Estimates for ideal, clean interfaces

With ML-estimated r2SCAN+rVV10, we obtain for P6/mmm LaCu2(0001) on F-43m InP(111)B (remark: this method failed a lab check: work of separation) an ideal work of separation of 2.73 J/m^2.
Calculations on Cr$_{2}$AlC (10$\bar{1}$0) deposited on AcH$_{2}$ (110) with ML-estimated r2SCAN+rVV10 yield an ideal work of separation of 1.35 J/m^2.
With ML-estimated r2SCAN+rVV10, we obtain for Mo (110) deposited on tetragonal YSi$_{2}$ (001) an ideal work of separation of 3.98 J/m^2.
Calculations on monoclinic MoTe$_{2}$ (001) deposited on rock-salt NbN (100) with ML-estimated r2SCAN+rVV10 yield an ideal work of separation of 1.1 J/m^2.
Calculations on CuAl$_{2}$ (211) deposited on Nb (110) with ML-estimated r2SCAN+rVV10 yield an ideal work of separation of 3.73 J/m^2.
Calculations on ThN (100) deposited on BaGeF$_{6}$ (01$\bar{1}$2) with ML-estimated r2SCAN+rVV10 (remark: this method failed a lab check: work of separation) yield an ideal work of separation of 1.44 J/m^2.
With ML-estimated r2SCAN+rVV10, we obtain for Y$_{5}$Ge$_{3}$ (0001) deposited on KLaTe$_{2}$ (01$\bar{1}$2) (remark: this method failed a lab check: work of separation) an ideal work of separation of 1.09 J/m^2.
With ML-estimated r2SCAN+rVV10, we obtain for Fm-3m YSe(100) on Immm Nb3B4(001) an ideal work of separation of 1.91 J/m^2.
With ML-estimated r2SCAN+rVV10, we obtain for Pt (111) deposited on Ho$_{2}$O$_{2}$Se (0001) (remark: this method failed a lab check: work of separation) an ideal work of separation of 1.36 J/m^2.
Calculations on CoSi (100) deposited on TaB$_{2}$ (10$\bar{1}$2) with ML-estimated r2SCAN+rVV10 yield an ideal work of separation of 3.73 J/m^2.
With ML-estimated r2SCAN+rVV10, we obtain for LiPd (0001) deposited on Mo$_{3}$Ge (100) an ideal work of separation of 3.2 J/m^2.
With ML-estimated r2SCAN+rVV10, we obtain for BaSnO$_{3}$ (110) deposited on AgLaOS (102) an ideal work of separation of 1.35 J/m^2.
With ML-estimated r2SCAN+rVV10, we obtain for MgAg (111) deposited on Na (111) an ideal work of separation of 1.2 J/m^2.
Calculations on Tm (0001) deposited on KHoS$_{2}$ (10$\bar{1}$1) with ML-estimated r2SCAN+rVV10 (remark: this method failed a lab check: work of separation) yield an ideal work of separation of 1.48 J/m^2.
With ML-estimated r2SCAN+rVV10, we obtain for TbAs (100) deposited on HoTl (100) an ideal work of separation of 2.04 J/m^2.
Calculations on Pm-3m NbO(110) on Cmcm ZrSi(001) with ML-estimated r2SCAN+rVV10 yield an ideal work of separation of 2.11 J/m^2.
With ML-estimated r2SCAN+rVV10, we obtain for Cu (110) deposited on Ir (100) an ideal work of separation of 4.19 J/m^2.
Calculations on Fm-3m ThN(100) on Pm-3m ZrIr3(100) with ML-estimated r2SCAN+rVV10 yield an ideal work of separation of 4.04 J/m^2.
Calculations on HfGeO$_{4}$ (112) with a Fe (110) overlayer with ML-estimated r2SCAN+rVV10 (remark: this method failed a lab check: a work of adhesion's change between two substrates) yield an ideal work of separation of 2.31 J/m^2.
Calculations on V$_{6}$Si$_{5}$ (011) deposited on V (110) with ML-estimated r2SCAN+rVV10 yield an ideal work of separation of 4.42 J/m^2.
Calculations on Bi (0001) deposited on Sr$_{2}$NI (0001) with ML-estimated r2SCAN+rVV10 (remark: this method failed a lab check: work of separation) yield an ideal work of separation of 0.2 J/m^2.
With ML-estimated r2SCAN+rVV10, we obtain for Nb$_{2}$GaC (0001) deposited on InP (111)A (remark: this method failed a lab check: work of separation) an ideal work of separation of 3.15 J/m^2.
With ML-estimated r2SCAN+rVV10, we obtain for P42/mnm MoO2(100) on P6222 NbGe2(10-11) an ideal work of separation of 1.55 J/m^2.
With ML-estimated r2SCAN+rVV10, we obtain for KAuO$_{2}$ (011) deposited on ScAlN$_{2}$ (010) [wurtzite (10-10)] an ideal work of separation of 1.04 J/m^2.